# Predictions of a model fitted to DFT for possibly hypothetical materials (not simulated directly)

When LaMoO$_4$F (#14) is calculated with ML-r²SCAN, the integrated intensity of the strongest infrared absorption band is 1199 km/mol.

When Li$_2$HgSI$_2$ (#36) is calculated with ML-r2SCAN+rVV10 and r2SCAN, the integrated intensity of the strongest infrared absorption band is 239 km/mol.